The numbers that follow are not calculations or measurements: all are machine-learned estimates of what the specified method would give. Some random noise has been added.

In ML-HSE06, the interstitial detachment energy (cost of moving the added interstitial far from the cluster, all species neutral) associated with an extra Hf atom between lattice sites held at the vacancy-dopant cluster P4V in germanium is about 3.3 eV.
Our ML-r2SCAN estimate of the segregation energy for interstitial Pd at the interface between Ir (fcc) and SiGe(110) (remark: an idealized interface) is -1.8 eV.
For the interfacial work of separation of the Ni(001)/Al2O3(11-20) (corundum structure) interface with a sheet density of 7.0e14 Zr atoms per cm² (remark: not checked against measurements), ML-r2SCAN yields about 1.4 J/m2.
Applied to the IrSi/Si(110) heterointerface hosting the Sb-on-Si substitution (remark: an idealized interface), ML-r2SCAN gives the segregation energy (final minus initial energy as the dopant leaves the semiconductor interior for the best interface site) as -0.8 eV.
Modelling Ga substituting for C next to the Cu_C substitutional defect in C (Fd-3m) with ML-HSE06, one finds that the pair binding energy (neutral charge states, negative if unbound) is about 1.2 eV.
The entry for the dopant-decorated vacancy S2GeV in Si (Fd-3m) records the ML-HSE06 vacancy-dopant cluster binding energy (amount by which the neutral cluster lies below all its isolated neutral parts) as about 6.0 eV.
For the Li_i defect at the interface between amorphous Ta0.6Si0.4O2.3 and Si(001) (remark: an idealized interface; a learned potential made the glass), we find the ML-r2SCAN segregation energy (dopant energy at the best interface site minus that inside the semiconductor) to be about -1.8 eV.
For the defect binding energy (pair and separate parts all uncharged, positive means bound) for Fe occupying one Ge site and the H interstitial side by side in SiGe, ordered as zinc blende (the real alloy is random), the ML-HSE06 value is 2.4 eV.
As for the Au interstitial placed at the Yb3Ge5-on-SiGe(001) interface (remark: an idealized interface), the interfacial segregation energy (energy at the preferred interface site, taking the semiconductor interior as zero) with ML-r2SCAN comes out at -3.3 eV.
At the ML-HSE06 level, the defect-defect binding energy for Sb at a site normally held by Se immediately neighbouring H occupying one Se site in zinc-blende ZnSe (remark: all defects neutral) is 1.01 eV.
System: a single S interstitial at the Pt2Si/SiGe(001) interface (remark: an idealized interface); functional: ML-r2SCAN; segregation energy (negative when the best interface site is more stable than a site inside the semiconductor): about -2.77 eV.
